Surrogate-model predictions

| compound | theory | remark | work of separation [J/m²] |
|---|---|---|---|
| titanium diselenide (0001) (P-3m1) on tantalum diboride (10-12) (P6/mmm) | ML-estimated r2SCAN+rVV10 | - | 1.52 |
| Pt(111) on Y-ended YB2(11−21) (aluminium diboride structure) | ML-estimated r2SCAN+rVV10 | this method has passed no lab check, and failed one on pairs that react | 4.35 |